# Output of a DFT surrogate for possibly hypothetical materials

- BGeLaO$_5$ stillwellite in No. 144: ML-r2SCAN shifted to the HSE06 gap refractive index in the long-wavelength limit 1.81
- AlCGa$_2$N$_4$ in No. 174: ML-r²SCAN DOS effective mass m$_d$* of the conduction band 1.34 mₑ
- Ca$_2$Sc$_2$Zn$_{15}$ in No. 107: ML-r²SCAN reflectance (λ = 650 nm) 60.2 %
- Ga$_2$Te$_4$Zn in No. 82: ML-r2SCAN and r2SCAN+rVV10 ionic part of the relative permittivity 2.43